Formula; Space group; Functional; Energy change from FM to the most stable non-FM ordering [meV per magnetic atom]
Co3Sr3O8; C2/m, #12; ML-HSE; -35
BiCdEuCa; P2/m, #10; ML-r2SCAN+rVV10; -3
Rh4NiCo2Fe; Cmcm, #63; ML-r²SCAN; 53
ULaO4; Fddd, #70; ML-r²SCAN; -1
Ti2Co3Rh; Cmmm, #65; ML-revTPSS; -2
Ni3V3As2O13; R-3m, #166; ML-r2SCAN+U; -11
Lu3CrO6; P21/m; ML-r2SCAN+U; -5
Cr4Nb2Ti3O12; Cmmm, #65; ML-r2SCAN+rVV10; -60
TiNi7Y7TlF40; P2_1, #4; ML-r2SCAN+U; -4
In4Co9LaC; I4/mcm, #140; ML-r²SCAN; 2
EuCs7SBr7; P2_1/c, #14; ML-r2SCAN+rVV10; 0
Fe17MnTi6GeO40; Cc, #9; ML-HSE; -132
Cr3Fe5Cd3CuO16; Pc, #7; ML-r²SCAN; -185
FeGa3Sc3YO4; Cm, #8; ML-r²SCAN; -22
BTi2Mo3N6; P3m1; ML-r2SCAN+rVV10; -4
MgNi19O20; C2/m, #12; ML-r2SCAN+U; -116